Surrogate-model predictions for possibly hypothetical materials

ML-r2SCAN run on SrLaMg11Zn11 (I4_1/amd) finished: ε2 at 1 eV excluding the intraband (Drude) term = 69
ML-r2SCAN run on CaHfIr2Al (I-4m2) finished: ε2 at 1 eV excluding the intraband (Drude) term = 25
ML-r2SCAN run on Ni3B (Pnma) finished: ε2 at 1 eV excluding the intraband (Drude) term = 49
ML-r2SCAN run on Sr2Rh2Ge (C2/c) finished: ε2 at 1 eV excluding the intraband (Drude) term = 24
ML-r2SCAN+rVV10 run on Cu2TiCa6 (C2/m) finished: ε2 at 1 eV excluding the intraband (Drude) term = 32
ML-r2SCAN run on Ru3O5(OH) (Pmn21) finished: ε2 at 1 eV excluding the intraband (Drude) term = 19
ML-r2SCAN run on Ti4Nb3Sn9 (I4mm) finished: ε2 at 1 eV excluding the intraband (Drude) term = 35
ML-r2SCAN run on Ir4Zn5Pd (C2/m) finished: ε2 at 1 eV excluding the intraband (Drude) term = 28
ML-r2SCAN run on Sr4Al3Ga2Pt3Rh8 (Pnma) finished: ε2 at 1 eV excluding the intraband (Drude) term = 36
ML-r2SCAN run on Y4Zn3In (I4/mmm) finished: ε2 at 1 eV excluding the intraband (Drude) term = 13
ML-r2SCAN run on CoCu5Pd2 (P4/mmm) finished: ε2 at 1 eV excluding the intraband (Drude) term = 44
ML-r2SCAN run on La2CrNi4Si3 (P-4m2) finished: ε2 at 1 eV excluding the intraband (Drude) term = 32
ML-r2SCAN run on NbPdSb2 (Pnma) finished: ε2 at 1 eV excluding the intraband (Drude) term = 30
ML-r2SCAN run on Ca2Pt3InSi4 (P-4m2) finished: ε2 at 1 eV excluding the intraband (Drude) term = 23
ML-r2SCAN run on Ca3Sr2Pt2 (C2/m) finished: ε2 at 1 eV excluding the intraband (Drude) term = 32
ML-r2SCAN run on Ti12Zn3Ag4Ge (I4/mmm) finished: ε2 at 1 eV excluding the intraband (Drude) term = 38
ML-r2SCAN run on Ga2Co2P (P4/mbm) finished: ε2 at 1 eV excluding the intraband (Drude) term = 21
ML-r2SCAN run on Sr2Fe2AlSi (P4mm) finished: ε2 at 1 eV excluding the intraband (Drude) term = 24
ML-r2SCAN run on PdCu2Be6 (I41/amd) finished: ε2 at 1 eV excluding the intraband (Drude) term = 28
ML-r2SCAN run on BaCaGa8Ag3Sn2 (C2/m) finished: ε2 at 1 eV excluding the intraband (Drude) term = 57
ML-r2SCAN run on Sc3ZrP4 (Cmmm) finished: ε2 at 1 eV excluding the intraband (Drude) term = 5.3
ML-r2SCAN run on Nb7Zn14SbIr7Au8 (R3m) finished: ε2 at 1 eV excluding the intraband (Drude) term = 34
ML-r2SCAN run on Sc2SiSn3Pd4Pt2 (P1) finished: ε2 at 1 eV excluding the intraband (Drude) term = 29
ML-r2SCAN run on Co2RhSi2 (P4/mbm) finished: ε2 at 1 eV excluding the intraband (Drude) term = 26